ML-r2SCAN+SOC predicts that SnPd3O8 in #11 has a spin-splitting parameter α of the valence band of 0.000 eV Å.